| compound | symmetry | theory | shear elastic modulus [GPa] |
|---|---|---|---|
| InSnSe | No. 68 | ML-r²SCAN+rVV10 | 15.4 |
| Sr2Ir6As5 | No. 139 | ML-r²SCAN | 43.3 |
| Y15ThN16 | No. 229 | ML-r²SCAN | 124 |
| Ba18NdZr3Ga3O30 | No. 15 | ML-r²SCAN | 41.9 |
| SrIrIn2 | No. 63 | ML-r²SCAN | 28.7 |
| Sc3AsTe2 | No. 12 | ML-r²SCAN+rVV10 | 46.0 |
| Na4Ca2H | No. 164 | ML-r²SCAN+rVV10 | 5.4 |
| NiBeS2 | No. 69 | ML-GGA-PBEsol | 32.8 |
| ScBeAsS | No. 156 | ML-r²SCAN+rVV10 | 53 |
| SiNi49Sb7Te8Rh7 | No. 47 | ML-r²SCAN | 60 |
| ZnN9S | P21/c | ML-r²SCAN+rVV10 | 8.5 |
| Ni12Cu6Fe | No. 204 | ML-r²SCAN | 79 |
| Hf2NiAl8 | No. 123 | ML-r²SCAN | 73 |
| NaScZn3 | No. 107 | ML-r²SCAN | 20.8 |
| MgTa4ZnO12 | No. 2 | ML-r²SCAN | 81 |
| Ag2GeOSe2 | Imm2 | ML-r²SCAN+rVV10 | 11.5 |
| Ca10Nd3Lu6Sc5 | No. 82 | ML-r²SCAN | 15.2 |
| La4TaCoGe8Pt2 | No. 38 | ML-r²SCAN | 50 |
| Y27MgBe2FeSi13 | No. 160 | ML-r²SCAN | 40.6 |
| Cu2InCrS4 | No. 121 | ML-r²SCAN | 25.3 |
| Mg2Zr2V9Cu5 | No. 123 | ML-r²SCAN | 45.6 |
| Hg2SeS4 | No. 5 | ML-r²SCAN+rVV10 | 12.1 |
| Hf4ZrRuO12 | No. 12 | ML-r²SCAN | 103 |
| Ba16Pd3RhS4 | No. 164 | ML-r²SCAN+rVV10 | 6.4 |
| BaZnPF8 | No. 12 | ML-r²SCAN | 17.8 |
| La4Pt2Au | No. 122 | ML-r²SCAN | 13.6 |
| Gd2Fe12Ge7 | No. 6 | ML-r²SCAN | 54 |
| Hf3Zr3Sc | No. 176 | ML-r²SCAN | 48.5 |
| Ba2Au2SnP | P-6m2 | ML-r²SCAN | 26.5 |
| Bi2O2(TeO3) | No. 39 | ML-r²SCAN+rVV10 | 29.3 |
| Sc3Mn3Cu3Si7W | No. 194 | ML-r²SCAN | 98 |
| Pb2Lu2Bi4O11 | Cm | ML-r²SCAN+U | 30.4 |